Ti₃Al₃Mo₃SeN₄ (R-3m, no. 166) by ML-DFT-r2SCAN -> largest gap in the phonon spectrum 61 cm-1
Ag₅CuO₈ (P-1, no. 2) by ML-DFT-r2SCAN -> total magnon bandwidth W_mag 59 meV
K7O2Br3 (I4/mmm) by ML-r2SCAN+rVV10 -> splitting between the lowest and second-lowest conduction bands 0.79 eV
Rb₂Ca₃PbO₄ (P-1, no. 2) by ML-DFT-r2SCAN -> E_coh 4.37 eV/atom
Sc₃Ag₂Au (P4/mmm, no. 123) by ML-DFT-r2SCAN -> ε2 at 5 eV excluding the intraband (Drude) term 6.68
RbCeHgTe₃ (Cmcm, no. 63) by ML-DFT-r2SCAN -> Eg (r2SCAN, no SOC) 0.75 eV
Mg₂ScCr₃S₈ (R-3m, no. 166) by ML-DFT-r2SCAN -> ZPE 46.3 meV atom⁻¹
Mn₃Pd₃Pt₂ (Cmmm, no. 65) by ML-DFT-r2SCAN -> lowest Drude plasma frequency 3.69 eV